Estimates, from a fitted model

# ML-estimated refractive index; ML-estimated heat of formation [eV/atom]; ML-estimated highest phonon frequency [cm⁻¹]
Dy2Se3: 3.0 -2.10 210
Cl6Li3Yb: 1.6 -2.30 347
Mo6Fe6SiO28: 2.1 -1.92 1018
CaGe2(BO4)2: 1.7 -2.53 1123
Sr0.079Zn0.012Cd0.288Pb0.621F2: 1.7 -2.49 410
YAgS1.92Se0.08: 2.6 -1.54 322
lithium lead fluoride (LiPbF3): 1.8 -2.67 421
Rb3Er4P6H3O18: 1.6 -2.74 1613